Estimated by a model fitted to DFT

[estimated HSE06] monoclinic HfO2 [P21/c], F on O's site next to Te on O's site (remark: shallow levels aren't counted): (3+/5+) CTL below the CBM = 4.6 eV